Estimated by a model fitted to DFT

crystal  functional  remark  work of separation [J/m²]
ζ-Fe2N-type W2C(111)/tetragonal Nb5Se4(110) junction  estimated r2SCAN+rVV10  -  2.59
orthorhombic Ru5Si3(100)/cubic HgF2(100) junction  estimated r2SCAN+rVV10  this method failed a lab check: work of separation  2.71
Fm-3m YP(100) on P6/mmm ZrB2(11-20)  estimated r2SCAN+rVV10  -  1.98
tetragonal BaNb4O6(100)/tetragonal Co2B(101) junction  estimated r2SCAN+rVV10  -  3.75
interface between Ti(0001) and trigonal boria-structured B2O3(01−11)  estimated r2SCAN+rVV10  this method failed a lab check: a work of adhesion's change between two substrates  1.38
orthorhombic CsO(011)/trigonal La2O2Se(01-11) junction  estimated r2SCAN+rVV10  -  0.28
tetragonal ZrAl3(101)/trigonal Ni2In3(0001) junction  estimated r2SCAN+rVV10  -  2.28
orthorhombic V3B4(001)/hexagonal Zr3Al3C5(0001) junction  estimated r2SCAN+rVV10  -  3.76
Fm-3m TbTe(100) on Ia-3 Mg3P2(100)  estimated r2SCAN+rVV10  this method failed a lab check: work of separation  0.78
tetragonal YSi2(001)/cubic FeCo(110) junction  estimated r2SCAN+rVV10  -  3.5
I4/mcm CuAl2(110) on P63/mmc Co(10-10)  estimated r2SCAN+rVV10  -  3.95
hexagonal PdTe(10-11)/CsCl-type HoMg(110) junction  estimated r2SCAN+rVV10  -  2.62
cubic NaCl(110)/cubic GaAs(100) junction  estimated r2SCAN+rVV10  -  0.5
hexagonal Tm(0001)/P-Ti3AlC(111) junction  estimated r2SCAN+rVV10  -  3.75
face-centered cubic Pd(100)/tetragonal Mo2N(100) junction  estimated r2SCAN+rVV10  -  3.77
NaCl-type NaI(100)/cubic LaP(100) junction  estimated r2SCAN+rVV10  -  0.29
α-Co2Si(100)/cubic CdS(110) junction  estimated r2SCAN+rVV10  this method failed a lab check: work of separation  2.07
Pnnm Pd2B(010) on Fm-3m Co(111)  estimated r2SCAN+rVV10  -  3.22
orthorhombic Y4C5(010)/orthorhombic InPO4(010) junction  estimated r2SCAN+rVV10  this method failed a lab check: work of separation  2.86
cubic Ir(100)/cubic Mg2Sn(110) junction  estimated r2SCAN+rVV10  this method failed a lab check: work of separation  3.69
hexagonal NbAu2(11-20)/rhombohedral TiNb3O6(10-11) junction  estimated r2SCAN+rVV10  this method failed a lab check: work of separation  1.6
P63/mmc Sc2O2S(0001) on R-3m KErS2(0001)  estimated r2SCAN+rVV10  -  0.24
hexagonal CrSb(0001)/rhombohedral MgTiO3(01-12) junction  estimated r2SCAN+rVV10  this method failed a lab check: work of separation  1.75
Fm-3m Al(100) on P63/mmc Zn(0001)  estimated r2SCAN+rVV10  -  1.37
hexagonal NbN(10-12)/CuAu-I-type MnPt(101) junction  estimated r2SCAN+rVV10  -  3.44
tetragonal WSi2(001)/orthorhombic SrGa2Te4(010) junction  estimated r2SCAN+rVV10  this method failed a lab check: work of separation  0.67
β-DyH2(111)/cubic Ar(111) junction  estimated r2SCAN+rVV10  this method failed a lab check: work of separation  0.2
Fm-3m LaH2(111) on Pnma Ru4Si3(001)  estimated r2SCAN+rVV10  -  2.45
Fd-3m MgIn2S4(100) on I4/mmm Sr2TiO4(001)  estimated r2SCAN+rVV10  -  0.58
tetragonal NbAs(001)/cubic KMgF3(100) junction  estimated r2SCAN+rVV10  this method failed a lab check: work of separation  0.68
zircon-type CaCrO4(100)/orthorhombic KAuO2(001) junction  estimated r2SCAN+rVV10  -  0.44
hexagonal Ta5N6(10-10)/hexagonal WC(10-10) junction  estimated r2SCAN+rVV10  -  4.13